Surrogate-model predictions

surrogate r²SCAN+rVV10 predicts that Pm-3m ThRh3(111) with a R-3m Bi4Se3(0001) overlayer has a W_sep of 2.1 J/m^2.
surrogate r²SCAN+rVV10 gives P4mm PbTiO3(100) with an Immm RbO(001) overlayer a W_sep of 0.46 J/m^2.
surrogate r²SCAN+rVV10 predicts that Fm-3m Rb2PtCl6(100) with a Pm-3m CsAu(110) overlayer has a W_sep of 0.53 J/m^2.
surrogate r²SCAN+rVV10 predicts that P63/mmc MoS2(0001) on R3m BaTiO3(11-20) has a W_sep of 0.39 J/m^2.